{"formula": "TiCa2O4", "sg": "Fddd", "case": "V(O), optimal growth conditions for forming the defect", "xc": "ML-r2SCAN with HSE06 band edges", "remark": "further charges may be stable", "midgap formation energy [eV]": 0.23}